Surrogate-model predictions for known or invented materials (not first-principles results):

[ML-r2SCAN+rVV10] Tl3TaSeS3 in R3m: formation energy = -0.8 eV/atom
[ML-PBEsol] TaMnMg in No. 74: formation energy = 0.1 eV/atom
[ML-r2SCANh] PuNb14GaBi3O44 in Pc: formation energy = -2.7 eV/atom
[ML-r²SCAN] Co2Ti9Cr in P4/mmm: formation energy = 0.0 eV/atom